{"compound": "rhombohedral CuSc15O24", "space_group": "R-3", "system": "copper-on-oxygen antisite (Cu_O), in the growth that favours it most", "method": "ML-r2SCAN with HSE06 band edges", "remark": "further charges may be stable", "defect formation energy at mid-gap [eV]": 2.5}
{"compound": "hexagonal AgCuAl2O4", "space_group": "P-6m2", "system": "magnesium-on-copper substitution (Mg_Cu), in the growth that favours it most", "method": "ML-r2SCAN with HSE06 band edges", "remark": "further charges may be stable", "defect formation energy at mid-gap [eV]": 2.9}
{"compound": "CaMg3In8O16", "space_group": "Pnma", "system": "Tb on Ca's site", "method": "an ML model of the study of a defect (r2SCAN, against HSE06's band edges)", "remark": "further charges may be stable", "defect formation enthalpy at mid-gap E_F under the growth conditions most favourable to the defect [eV]": -1.2}
{"compound": "Hg3ZnTe4", "space_group": "P-43m", "system": "Zn vacancy, in the growth that favours it most", "method": "ML-r2SCAN+rVV10 with HSE06 band edges", "remark": "further charges may be stable", "defect formation energy at mid-gap [eV]": 0.8}